Estimated by a model fitted to DFT

surrogate r2SCAN gives Sn migration by the interstitial mechanism in In2O3 (space group Ia-3) (bixbyite, charge 0) a hopping barrier for long-range diffusion of 1.25 eV.